Output of a DFT surrogate for known or invented materials

Calculations on I-42d CdGeAs2(110) on Cm InGa3N4(010) [wurtzite (11-20)] with ML-r2SCAN+rVV10 with HSE06 band edges yield a VBO (CdGeAs₂ − InGa₃N₄) of 1.31 eV.

Calculations on Znᵢ diffusion in B₂Rh₅Zn [Immm] (path: the easiest) with ML-r2SCAN on a learned potential's paths yield a migration energy ΔEm of 0.54 eV.

Calculations on MAX-phase Ti₂GaN (0001)/cubic InP (111)B with ML-r2SCAN+rVV10 (remark: this method failed a lab check) yield an interface separation energy of 3.91 J/m2.

With ML-r2SCANh, we obtain for AlMgSe₅YZn [P3m1] a static dielectric constant κ of 10.4.

Calculations on a dilute Se solute in face-centered cubic Au with ML-r2SCAN yield an E_sol relative to the pure solute element of 1.04 eV.

Calculations on As₄Co₂IrPd₈Zr [P6₃/mmc] with ML-r2SCAN yield a free-carrier plasma frequency of 2.63 eV.

Calculations on Sᵢ diffusion in CsLuS₂ [P6₃/mmc] (path: the easiest) with ML-r2SCAN+rVV10 on a learned potential's paths yield a migration energy ΔEm of 0.37 eV.

With ML-r2SCAN, we obtain for ZrPa2In [P4/mmm] a formation energy of -0.13 eV/atom.

Calculations on AlCa₄N [Cmcm] with ML-r2SCAN yield a ρ(300 K) of 48 μΩ·cm.

With ML-r2SCAN with HSE06 band edges, we obtain for interstitial S in Mg2SnS4 [Cmc21] (remark: further charges may be stable) an ε(-/0) − Ev of 2.04 eV.

With ML-DD-RSH-CAM, we obtain for La on Ca's site in Ca2Al2O5 [Ima2] (remark: further charges may be stable) an ε(0/+) − Ev of 6.39 eV.

Calculations on the (100) Au₂BaFe₅GeNi₃ surface [I4/mmm] with ML-RPBE yield an E_ads(C) from RPBE of 2.21 eV.

With ML-r2SCAN+rVV10, we obtain for cubic TiN (100)/tetragonal HgI₂ (001) (remark: this method failed a lab check) an interface separation energy of 0.62 J/m2.

Calculations on Pt (001) on Al₂SiO₅ (001) with ML-r2SCAN+rVV10 with HSE06 band edges yield an n-type Schottky barrier of 4.29 eV.

With ML-r2SCAN, we obtain for amorphous Si68Y32 oxynitride with 48% N (remark: a learned potential made the glass) a static relative permittivity εr of 11.3.

With ML-r2SCAN and HSE06, we obtain for F₇InNaPbRb [C2/c] a high-frequency dielectric constant of 2.27.

Calculations on Ag₃NiPt₃ [Pnma] with ML-r2SCAN yield a shear modulus μ of 52 GPa.

With ML-r2SCAN, we obtain for the (0001) Al₃Ca₂Zn₃ surface [R3] an E_vac − EF of 3.01 eV.

Calculations on Er₄Re₆SiSn [P1̄] with ML-r2SCAN yield a ρ(300 K) of 98 μΩ·cm.

With ML-r2SCAN with hybrid band edges, we obtain for GaN covered by a-NdO₀.₉₁N₀.₃₉ (remark: a learned potential made the glass; this method failed a lab check; 4f levels left out) a conduction band offset (CBO, Nd₁O₀.₉₁N₀.₃₉ relative to GaN) of 0.47 eV.

With ML-r2SCAN, we obtain for an amorphous SiO₂/HfO₂ gate stack with 75% Ba–25% Sn oxide dipole layer (remark: a learned potential made the glass; this method failed a lab check; the HfO2 is largely crystalline) a ΔVt of -1.099 V.

With ML-r2SCAN+rVV10, we obtain for Cr (110) on TaC (001) (remark: this method failed a lab check) a work of interfacial separation per unit area of 3.22 J/m2.

With ML-r2SCAN+rVV10 with HSE06 band edges, we obtain for substitutional Rh on the Al site in AlGaTe₂ [C2/c] (remark: further charges may be stable) an ε(-/0) − Ev of 0.58 eV.

Calculations on crystalline Pt₃Tc/a-ZrO₂ with ML-r2SCAN (remark: a learned potential made the glass) yield an ideal work of separation with unrelaxed surfaces of 1.92 J/m2.

With ML-r2SCAN with HSE06 band edges, we obtain for the Rh₂Si/ZnO (0001̄) metal-semiconductor junction (remark: this method failed a lab check) an n-type Schottky barrier of 0.10 eV.

Calculations on a dilute Al solute in Ru [P6₃/mmc] with ML-r2SCAN yield an E_sol relative to the pure solute element of -0.64 eV.

Calculations on an Ir (110) contact to 1L WSSe (S side down) with ML-r2SCAN+rVV10 yield a work of separation without relaxation of 1.72 J/m2.

Calculations on As₂₆Ga₂₇N [P1] with ML-HSE06 yield an estimated energy gap of 0.98 eV.

With ML-r2SCAN+rVV10, we obtain for (CH₄)₃Zr₂(SO₄)F₉·2H₂O [C2/m] a formation energy of -1.68 eV/atom.

Calculations on a neutral vacancy on the Te sublattice in Cr₂Sr₄Te₉ [P321] (Te-rich limit) with ML-r2SCAN yield a ΔEf of 0.76 eV.

With ML-r2SCAN, we obtain for Ti2PN [P63/mmc] a ρ(300 K) of 24.3 μΩ·cm.

Calculations on a H interstitial defect in As₄CdIn₄Se [R3m] with an ML model of the study of a defect (r2SCAN+rVV10, against HSE06's band edges) (remark: further charges may be stable) yield a defect formation energy at mid-gap under the most favorable growth conditions of 1.23 eV.